Output of a DFT surrogate

We ran ML-r2SCAN with HSE06 band edges on Al on the Zn site (AlZn) in ordered Mg$_{0.5}$Zn$_{0.5}$Se$_{0.5}$S$_{0.5}$ [P3m1] (remark: further charges may be stable) and found that its E$_{CBM}$ - E(1+/0) is 0.04 eV.
When a Pd monovacancy (VPd) in HfPdO$_4$ [Cmmm] is calculated with ML-hybrid DFT (HSE06) (remark: further charges may be stable), the E$_{CBM}$ - E(1+/0) is 1.23 eV.
We ran ML-hybrid DFT (HSE06) on P on the S site (PS) in BS$_2$ [P2$_1$/c] (remark: further charges may be stable) and found that its E$_{CBM}$ - E(1+/0) is 2.87 eV.
We ran ML-r2SCAN+rVV10 with HSE06 band edges on Ni on Zn's site in Zn4Te3Se [P-43m] (remark: further charges may be stable) and found that its E$_{CBM}$ - E(1+/0) is 2.13 eV.
We ran ML-r2SCAN+rVV10 with HSE06 band edges on Te on the Sb site (TeSb) in Ba$_5$Sb$_4$ [Cmce] (remark: further charges may be stable) and found that its E$_{CBM}$ - E(1+/0) is 0.28 eV.
When a native O interstitial ($\mathrm{O_{i}}$) in ZrO$_2$ [P2$_1$/c] is calculated with ML-hybrid DFT (HSE06) (remark: further charges may be stable), the E$_{CBM}$ - E(1+/0) is 4.26 eV.
We ran ML-r2SCAN with HSE06 band edges on a F monovacancy ($\mathrm{v_{F}}$) in VAlAgO$_4$F [Pnma] (remark: further charges may be stable) and found that its E$_{CBM}$ - E(1+/0) is 1.21 eV.
When Mg on Sr's site in MgSrS2 [I41/acd] is calculated with ML-r2SCAN with HSE06 band edges (remark: further charges may be stable), the E$_{CBM}$ - E(1+/0) is 3.30 eV.